(01-11) LaGa8 surface in P-3m1, trigonal
functional: ML-r²SCAN
E_surf: 0.57 J/m²

40.8Al2O3·26.8HfO2·18.3ZrO2·14.1SiO2 glass
functional: ML-r²SCAN
remark: a learned potential made the glass
εs: 11.7

Li3Pb2PaSe6 in C2/m, monoclinic
functional: ML-HSE
ε_inf: 7.47

BiOCl in P4/nmm, Pb on Bi's site
functional: ML-r²SCAN+rVV10 with HSE06 band edges
remark: further charges may be stable
(0/1−) defect level above the top of the valence band: 0.83 eV

1L-MoS2–a-Ti0.9Zr0.1O2 interface
functional: ML-r²SCAN with hybrid band edges
remark: a learned potential made the glass; this method failed a lab check
electron injection barrier: 0.48 eV

face-centered tetragonal indium, dilute-limit Sb incorporation
functional: ML-r²SCAN
enthalpy of dissolution of the solute from its elemental form: 0.38 eV

Ra4GeSiS8 in Pmc21
functional: ML-r²SCAN+rVV10
E_f: -1.76 eV per atom

C14H7NaO8 in P-1, triclinic
functional: ML-r²SCAN, quasi-harmonic to first order
direction-averaged linear expansion coefficient αL(300 K) computed with the r2SCAN functional: 17.5 ppm/°C